{"compound": "amorphous Si-Y-O-N (cation ratio Si:Y = 70:30, N/(N+O) = 0.23)", "method": "ML-r2SCAN", "remark": "a learned potential made the glass", "formation energy [eV/atom]": -2.70}